Estimates from a network trained on simulations for known or invented materials:

ML-r2SCAN+D3 run on Ge₂₂Se₇₈ glass (remark: a learned potential made the glass) finished: estimated electronic band gap ignoring tail states = 1.8 eV